magnesium zinc bromide MgZnBr4 (space group Cmcm), 300 K / ML-DFT-r2SCAN / isotopically pure lattice thermal conductivity 1.32 W/(m K)
scheelite HfGeO4 / ML-DFT-r2SCAN / mean lattice thermal conductivity with one isotope of each element at 300 K by the Boltzmann equation in r2SCAN 12.8 W/(m K)
calcium bismuth hafnium oxide CaBi2HfO6 (space group R3), 300 K / ML-DFT-r2SCAN / isotopically pure lattice thermal conductivity 1.91 W/(m K)
MoSBr (space group F-43m), temperature: 300 / ML-DFT-r2SCAN / mean lattice thermal conductivity with one isotope of each element at 300 K by the Boltzmann equation in r2SCAN 5.7 W/(m K)
barium titanium oxide Ba2TiO4 (space group P21/c) / ML-DFT-r2SCAN / mean lattice thermal conductivity with one isotope of each element at 300 K by the Boltzmann equation in r2SCAN 1.29 W/(m K)
gold aluminum selenide AuAlSe2 (space group C2), 300 K / ML-DFT-r2SCAN / isotopically pure lattice thermal conductivity 2.64 W/(m K)
SnGaAsSe (space group P3m1), 300 K / ML-r²SCAN+rVV10 / isotopically pure lattice thermal conductivity 12.0 W/(m K)
Ra6Sc2W3O18 (space group R-3m), at 300 K / ML-DFT-r2SCAN / isotopically pure lattice thermal conductivity 3.3 W/(m K)
Pt2TiSr2Ba4O9F6 (space group R3m), 300 K / ML-DFT-r2SCAN / isotopically pure lattice thermal conductivity 1.40 W/(m K)
C16H10BrFO (space group P-1), 300 K / ML-r²SCAN+rVV10 / isotopically pure lattice thermal conductivity 1.59 W/(m K)
Na7Ta7In7Sb22P7 (space group Imm2), temperature: 300 / ML-DFT-r2SCAN / mean lattice thermal conductivity with one isotope of each element at 300 K by the Boltzmann equation in r2SCAN 0.99 W/(m K)
Mg2TeO (space group I-42d), temperature: 300 / ML-r²SCAN+rVV10 / mean lattice thermal conductivity with one isotope of each element at 300 K by the Boltzmann equation in r2SCAN 7.5 W/(m K)
beryllium indium sulfide BeIn2S4 (space group P-3m1) / ML-r²SCAN+rVV10 / mean lattice thermal conductivity with one isotope of each element at 300 K by the Boltzmann equation in r2SCAN 7.6 W/(m K)
magnesium cadmium zinc telluride Mg2CdZnTe4 (space group I-42m), 300 K / ML-DFT-r2SCAN / isotopically pure lattice thermal conductivity 6.5 W/(m K)
indium fluoride InF3 (space group Cmcm), 300 K / ML-DFT-r2SCAN / isotopically pure lattice thermal conductivity 3.17 W/(m K)
zinc beryllium osmium sulfide Zn7Be8OsS16 (space group P1), 300 K / ML-DFT-r2SCAN / isotopically pure lattice thermal conductivity 10.7 W/(m K)
Mg6TeSe2S3 (space group P-3m1), 300 K / ML-DFT-r2SCAN / isotopically pure lattice thermal conductivity 3.5 W/(m K)
CaCN2 (space group I-42d), temperature: 300 / ML-DFT-r2SCAN / mean lattice thermal conductivity with one isotope of each element at 300 K by the Boltzmann equation in r2SCAN 4.5 W/(m K)
BeLi2SiSe4 (space group Pc), 300 K / ML-r²SCAN+rVV10 / isotopically pure lattice thermal conductivity 8.4 W/(m K)
FeSe (space group P212121) / ML-DFT-r2SCAN / mean lattice thermal conductivity with one isotope of each element at 300 K by the Boltzmann equation in r2SCAN 2.81 W/(m K)
Al12SrBaO8N8 (space group C2), temperature: 300 / ML-DFT-r2SCAN / mean lattice thermal conductivity with one isotope of each element at 300 K by the Boltzmann equation in r2SCAN 7.3 W/(m K)
InZnHgCuTe4 (space group I-4), temperature: 300 / ML-DFT-r2SCAN / mean lattice thermal conductivity with one isotope of each element at 300 K by the Boltzmann equation in r2SCAN 2.55 W/(m K)
Be2GeO4 (space group P21/c) / ML-DFT-r2SCAN / mean lattice thermal conductivity with one isotope of each element at 300 K by the Boltzmann equation in r2SCAN 30.7 W/(m K)
SnCa2GeO6 (space group R3) / ML-DFT-r2SCAN / mean lattice thermal conductivity with one isotope of each element at 300 K by the Boltzmann equation in r2SCAN 7.1 W/(m K)
iron vanadium fluoride FeVF5 (space group P42/mnm), 300 K / ML-r²SCAN+U / isotopically pure lattice thermal conductivity 6.3 W/(m K)
FeCrP2O8 (space group R3), 300 K / ML-r²SCAN+U / isotopically pure lattice thermal conductivity 6.2 W/(m K)
plutonium vanadium nitride PuVN3 (space group C2/c), temperature: 300 / ML-DFT-r2SCAN / mean lattice thermal conductivity with one isotope of each element at 300 K by the Boltzmann equation in r2SCAN 5.9 W/(m K)
K4SnSe4 (space group P-421c), at 300 K / ML-r²SCAN+rVV10 / isotopically pure lattice thermal conductivity 0.59 W/(m K)
strontium indium niobium oxide Sr2InNbO6 (space group Fm-3m), temperature: 300 / ML-DFT-r2SCAN / mean lattice thermal conductivity with one isotope of each element at 300 K by the Boltzmann equation in r2SCAN 3.2 W/(m K)
LaCa4AsP4 (space group Cc) / ML-DFT-r2SCAN / mean lattice thermal conductivity with one isotope of each element at 300 K by the Boltzmann equation in r2SCAN 2.77 W/(m K)
actinium yttrium sulfide AcYS3 (space group R3c) / ML-r²SCAN+rVV10 / mean lattice thermal conductivity with one isotope of each element at 300 K by the Boltzmann equation in r2SCAN 2.56 W/(m K)
NaAlAsH (space group P63mc), temperature: 300 / ML-DFT-r2SCAN / mean lattice thermal conductivity with one isotope of each element at 300 K by the Boltzmann equation in r2SCAN 6.2 W/(m K)